Machine-learning estimates, not calculations

[ML-predicted HSE06 hybrid DFT] monoclinic O₂Zr, La_Zr–P_O complex (remark: shallow levels aren't counted): (+1/0) level's depth below the conduction band minimum = 2.51 eV